crystal  symmetry  case  method  remark  result
TcGa₇Si₈O₂₈  P1  technetium-on-gallium antisite, in the growth that favours it most  ML-r2SCAN with HSE06 band edges  further charges may be stable  formation energy with the Fermi level at midgap 1.31 eV
germanium/tantalum pentoxide interface  -  -  ML-r2SCAN with hybrid band edges  a learned potential made the glass; this method failed a lab check  conduction band discontinuity (Ta₂O₅ relative to Ge) 1.59 eV
C₄H₁₁GaGe₂S₂  P2₁/c  -  ML-r2SCAN+rVV10  -  predicted E_gap 3.71 eV
trigonal Ge₂As₂Te₅(0001)/BaCa₂Sb₂(0001) [P-3m1] interface  -  -  ML-r2SCAN+rVV10  this method failed a lab check  work of separation 0.46 J m-2
Co₂(SeO₃)Cl₂  P2₁/m  -  ML-r2SCAN+U  -  electron effective mass m* 22.4 mₑ
orthorhombic niobium monoboride (010)/cubic lead selenide (110) interface  -  -  ML-r2SCAN+rVV10 with HSE06 band edges  this method failed a lab check  φBn -0.16 eV
AuSn contact to diamond(001)  -  -  ML-r2SCAN with HSE06 band edges  this method failed a lab check  φBn 4.53 eV
Cu2ZnSiSe3S  P1  -  ML-r²SCAN  -  predicted E_gap 1.27 eV